Output of a DFT surrogate for known or invented materials (not calculations):

[ML-r2SCAN] ordered Hf0.5Zr0.5Co2 (F-43m): bulk modulus K = 175 GPa
[ML-r2SCAN] ScPd2Cu3 (Amm2): bulk modulus K = 148 GPa